tetragonal TaPt7Si2 (space group I4/mmm) was studied in ML-DFT-r2SCAN, where its intraband plasma frequency equals 4.05 eV.
Within ML-DFT-r2SCAN, CaMgPtIn (space group Cmc21) is found to have an intraband plasma frequency of 4.31 eV.
Y3Pt3Hf (space group Cmcm) was studied in ML-DFT-r2SCAN, where its intraband plasma frequency equals 2.69 eV.
tetragonal La3ScMg2 (space group I41/amd) was studied in ML-DFT-r2SCAN, where its intraband plasma frequency equals 2.49 eV.
NbCu4In5 (space group P4/mmm) was studied in ML-DFT-r2SCAN, where its intraband plasma frequency equals 5.18 eV.
Sr5PtAg2 (space group C2/c) was studied in ML-DFT-r2SCAN, where its intraband plasma frequency equals 2.17 eV.
Within ML-DFT-r2SCAN, orthorhombic Zr3BP (space group Cmcm) is found to have an intraband plasma frequency of 3.26 eV.
Within ML-DFT-r2SCAN, tetragonal YMg3Zr4 (space group P4mm) is found to have an intraband plasma frequency of 2.75 eV.
Within ML-DFT-r2SCAN, orthorhombic La6Zn4CoRu (space group Pnma) is found to have an intraband plasma frequency of 2.02 eV.
PrRhPdZn (space group F-43m) was studied in ML-DFT-r2SCAN, where its intraband plasma frequency equals 4.16 eV.
Zr8RhPd3 (space group P4/mmm) was studied in ML-DFT-r2SCAN, where its intraband plasma frequency equals 3.96 eV.
Y2Mn5B4 (space group Fmmm) was studied in ML-DFT-r2SCAN, where its intraband plasma frequency equals 2.49 eV.
orthorhombic Ti3RuCu (space group Ima2) was studied in ML-DFT-r2SCAN, where its intraband plasma frequency equals 2.50 eV.
orthorhombic Ru5AuAl6 (space group Immm) was studied in ML-DFT-r2SCAN, where its intraband plasma frequency equals 4.66 eV.
PtAg7 (space group Fm-3m) was studied in ML-DFT-r2SCAN, where its intraband plasma frequency equals 6.73 eV.
monoclinic TiCoMo2O8 (space group Cm) was studied in ML-r2SCAN+rVV10, where its intraband plasma frequency equals 1.20 eV.